Within ML-r2SCAN+rVV10 and r2SCAN, rubidium copper trichloride (#12) is found to have a frequency of the strongest IR mode of 264 cm^-1. Within ML-r2SCAN meta-GGA, chalcopyrite ZnSiSb2 is found to have a frequency of the strongest IR mode of 323 cm^-1. calcium iodide (#58) was studied in ML-r2SCAN+rVV10 and r2SCAN, where its frequency of the strongest IR mode equals 174 cm^-1. Within ML-r2SCAN meta-GGA, Rb2Al2Si3O10 (#43) is found to have a frequency of the strongest IR mode of 969 cm^-1. Within ML-r2SCAN and HSE06, La3NiInS7 (#173) is found to have a frequency of the strongest IR mode of 169 cm^-1. Within ML-r2SCAN meta-GGA, GaAl2BO6 (Pna21) is found to have a frequency of the strongest IR mode of 917 cm^-1. PbTeF6 (#14) was studied in ML-r2SCAN meta-GGA, where its frequency of the strongest IR mode equals 414 cm^-1. Within ML-r2SCAN+rVV10 and r2SCAN, K2MgSiS4 (#125) is found to have a frequency of the strongest IR mode of 477 cm^-1.